According to ML-r2SCAN+rVV10, orthorhombic ordered Rb₀.₂Na₀.₈At (space group Immm, #71) has an estimated least direct gap with spin-orbit coupling of 2.19 eV. At the ML-HSE level, hexagonal CTe₂ (space group P6₃mc, #186) shows an estimated least direct gap with spin-orbit coupling of 1.15 eV. According to ML-HSE, monoclinic I₈Sc₂Sn (space group C2/m, #12) has an estimated least direct gap with spin-orbit coupling of 2.52 eV. According to ML-r²SCAN, orthorhombic Ra₂Sn (space group Pnma, #62) has an estimated least direct gap with spin-orbit coupling of 0.21 eV. At the ML-r²SCAN level, hexagonal InN₃Sr₃ (space group P6₃/m, #176) shows an estimated least direct gap with spin-orbit coupling of 0.83 eV. According to ML-r²SCAN, AuBa2NbO6 (space group Pmc21) has an estimated least direct gap with spin-orbit coupling of 1.78 eV. At the ML-HSE level, monoclinic lanthanum(III) oxide (space group P2₁/c, #14) shows an estimated least direct gap with spin-orbit coupling of 5.26 eV. At the ML-r²SCAN level, triclinic Ca₄K₂O₂₁Si₈ (space group P1̄, #2) shows an estimated least direct gap with spin-orbit coupling of 5.44 eV. According to ML-r²SCAN, monoclinic ordered Sr₀.₅Ca₀.₅TiO₃ (space group Cm, #8) has an estimated least direct gap with spin-orbit coupling of 2.78 eV. At the ML-r²SCAN level, orthorhombic CsK₂NpO₅ (space group Immm, #71) shows an estimated least direct gap with spin-orbit coupling of 0.99 eV. At the ML-HSE level, Bi3AlS6 (space group Cmc21) shows an estimated least direct gap with spin-orbit coupling of 1.53 eV. At the ML-HSE level, Ba2ZnZrSe5 (space group Cmc21) shows an estimated least direct gap with spin-orbit coupling of 1.29 eV. According to ML-GW (G0W0@r2SCAN), Na2SrSiO4 (space group Pmn21) has an estimated least direct gap with spin-orbit coupling of 6.94 eV. According to ML-r2SCAN+rVV10, C12H13N3 (space group P-1) has an estimated least direct gap with spin-orbit coupling of 2.97 eV. According to ML-r²SCAN, monoclinic Ca₂CuO₆V (space group C2/m, #12) has an estimated least direct gap with spin-orbit coupling of 0.82 eV. At the ML-r2SCAN+rVV10 level, Bi3SbS6 (space group I422) shows an estimated least direct gap with spin-orbit coupling of 0.74 eV. At the ML-r²SCAN level, orthorhombic dirubidium selenate (space group Pnma, #62) shows an estimated least direct gap with spin-orbit coupling of 4.84 eV. At the ML-r2SCAN+rVV10 level, orthorhombic RbScTe₃Zn (space group Cmcm, #63) shows an estimated least direct gap with spin-orbit coupling of 1.03 eV. At the ML-r²SCAN level, HgHfTeO6 (space group P-31c) shows an estimated least direct gap with spin-orbit coupling of 1.83 eV. At the ML-r2SCAN+rVV10 level, triclinic Cd₂HgS₂Se (space group P1̄, #2) shows an estimated least direct gap with spin-orbit coupling of 0.86 eV. At the ML-r2SCAN+rVV10 level, triclinic B₄H₃O₉Sm (space group P1̄, #2) (remark: 4f levels left out) shows an estimated least direct gap with spin-orbit coupling of 6.44 eV. At the ML-HSE level, Mg3Cu7O19 (space group C2/c) shows an estimated least direct gap with spin-orbit coupling of 1.30 eV. According to ML-HSE, MgZr(BO3)2 (space group I-4) has an estimated least direct gap with spin-orbit coupling of 6.14 eV. According to ML-HSE, rhombohedral ordered AlZn₀.₄Hg₀.₆BS₄ (space group R3m, #160) has an estimated least direct gap with spin-orbit coupling of 2.53 eV. At the ML-r2SCAN+rVV10 level, rhombohedral Se₂TbTl (space group R3̄m, #166) (remark: 4f levels left out) shows an estimated least direct gap with spin-orbit coupling of 2.12 eV. According to ML-HSE, cubic AsFSn₂Sr₆ (space group Fm3̄m, #225) has an estimated least direct gap with spin-orbit coupling of 0.18 eV. According to ML-HSE, Rb2Ca2Mg5Te7S (space group P3m1) has an estimated least direct gap with spin-orbit coupling of 2.52 eV. According to ML-r2SCAN+rVV10, monoclinic Fr₂Hg₃I₈ (space group Cm, #8) has an estimated least direct gap with spin-orbit coupling of 1.94 eV. At the ML-r2SCAN+rVV10 level, monoclinic HfPdS₄ (space group C2/m, #12) shows an estimated least direct gap with spin-orbit coupling of 0.66 eV. According to ML-r2SCAN+rVV10, monoclinic AsBi₄Na₈S₁₂Sb₃Se₄ (space group P2/m, #10) has an estimated least direct gap with spin-orbit coupling of 1.09 eV. At the ML-HSE level, monoclinic BrCl₅Rb₆ (space group C2/m, #12) shows an estimated least direct gap with spin-orbit coupling of 5.95 eV. At the ML-r2SCAN+rVV10 level, trigonal Bi₃Br₇O (space group P3m1, #156) shows an estimated least direct gap with spin-orbit coupling of 2.03 eV.